Estimated by a model fitted to DFT

According to ML-r2SCAN+rVV10, fcc Pd (100) on top of MAX-phase Ti₂GaN (0001) has a work per unit area to separate the interface into two free surfaces of 5.62 J/m².